According to ML-r2SCAN+rVV10, VN3S2Cl2 (P-1) (remark: without LO-TO splitting) has a highest-frequency Γ mode without LO–TO splitting of 1429 1/cm.

At the ML-r2SCAN level, lead zirconium rhenium oxide (Pb15Zr16ReO48) (Cm) (remark: without LO-TO splitting) shows a highest-frequency Γ mode without LO–TO splitting of 765 1/cm.

According to ML-r2SCAN, terbium titanium vanadium nitride (TbTiVN4) (Pnma) (remark: without LO-TO splitting) has a highest-frequency Γ mode without LO–TO splitting of 908 1/cm.

According to ML-r2SCAN+U, potassium barium iron oxide (KBaFeO3) (Cmce) (remark: without LO-TO splitting) has a highest-frequency Γ mode without LO–TO splitting of 736 1/cm.

According to ML-r2SCAN, lithium platinum oxide (Li8PtO6) (Aea2) (remark: without LO-TO splitting) has a highest-frequency Γ mode without LO–TO splitting of 680 1/cm.

According to ML-r2SCAN+U, CoSnTa2O8 (Fdd2) (remark: without LO-TO splitting) has a highest-frequency Γ mode without LO–TO splitting of 866 1/cm.

According to ML-r2SCAN+rVV10, barium calcium sulfide (BaCa4S5) (Immm) (remark: without LO-TO splitting) has a highest-frequency Γ mode without LO–TO splitting of 304 1/cm.

According to ML-r2SCAN+rVV10, Al3In6SiSF17 (C2/c) (remark: without LO-TO splitting) has a highest-frequency Γ mode without LO–TO splitting of 779 1/cm.

At the ML-r2SCAN+U level, Ba2CaCr2F14 (P2/c) (remark: without LO-TO splitting) shows a highest-frequency Γ mode without LO–TO splitting of 671 1/cm.

At the ML-HSE06 level, samarium calcium zirconium oxide (Sm2CaZrO6) (P21/c) (remark: without LO-TO splitting) shows a highest-frequency Γ mode without LO–TO splitting of 677 1/cm.

According to ML-HSE06, strontium lanthanum scandium oxide (Sr2LaScO5) (C2/m) (remark: without LO-TO splitting) has a highest-frequency Γ mode without LO–TO splitting of 652 1/cm.

At the ML-r2SCAN level, barium actinium silicide (BaAcSi4) (Pnma) (remark: without LO-TO splitting) shows a highest-frequency Γ mode without LO–TO splitting of 468 1/cm.

According to ML-PBEsol, RbNaMg2Si4O10F2 (C2/m) (remark: without LO-TO splitting) has a highest-frequency Γ mode without LO–TO splitting of 1097 1/cm.

At the ML-r2SCAN+rVV10 level, TlGaTe2 (I4/mcm) (remark: without LO-TO splitting) shows a highest-frequency Γ mode without LO–TO splitting of 227 1/cm.

At the ML-r2SCANh level, rubidium gadolinium scandium oxide (Rb2GdScO4) (P2/m) (remark: without LO-TO splitting) shows a highest-frequency Γ mode without LO–TO splitting of 545 1/cm.

According to ML-r2SCAN, Hg2ZnO2(TeO4) (P-1) (remark: without LO-TO splitting) has a highest-frequency Γ mode without LO–TO splitting of 759 1/cm.

According to ML-r2SCAN+rVV10, SbOBr3 (Cmcm) (remark: without LO-TO splitting) has a highest-frequency Γ mode without LO–TO splitting of 642 1/cm.

At the ML-r2SCAN level, lutetium magnesium zirconium nitride (Lu2MgZrN4) (I4/mmm) (remark: without LO-TO splitting) shows a highest-frequency Γ mode without LO–TO splitting of 558 1/cm.

At the ML-r2SCAN level, bismuth magnesium oxide (Bi2MgO4) (P42/mbc) (remark: without LO-TO splitting) shows a highest-frequency Γ mode without LO–TO splitting of 679 1/cm.

According to ML-r2SCANh, neodymium aluminum oxide (Nd3AlO6) (Cmc21) (remark: without LO-TO splitting) has a highest-frequency Γ mode without LO–TO splitting of 745 1/cm.

According to ML-r2SCAN, TiSnO2F4 (P-1) (remark: without LO-TO splitting) has a highest-frequency Γ mode without LO–TO splitting of 843 1/cm.

At the ML-r2SCAN+rVV10 level, thorium monoselenide (P-3m1) (remark: without LO-TO splitting) shows a highest-frequency Γ mode without LO–TO splitting of 179 1/cm.

According to ML-r2SCAN+U, Mn4Si3SnH24 (P21) (remark: without LO-TO splitting) has a highest-frequency Γ mode without LO–TO splitting of 2326 1/cm.

At the ML-r2SCANh level, gadolinium yttrium lutetium oxide (Gd14YLuO24) (I212121) (remark: without LO-TO splitting) shows a highest-frequency Γ mode without LO–TO splitting of 582 1/cm.